At the ML-r²SCAN+rVV10 level, a neutral Mn vacancy in Hf6MnTe2 in P-62m (Mn-rich) shows a formation energy of 1.64 eV.
According to ML-HSE06 hybrid DFT, a Ge-on-Ba antisite (Ge_Ba) in monoclinic Ba5GeS6 in C2/m, no. 12 (remark: further charges may be stable) has a transition level above valence band (+1/0) of 0.75 eV.
At the ML-r2SCAN meta-GGA level, Ti3GeO8 in Pmm2 shows a hole mass of 1.96 m_e.
At the ML-HSE06 hybrid DFT level, orthorhombic AlFe3MgO8Sr in Amm2, no. 38 shows an electronic permittivity of 4.06.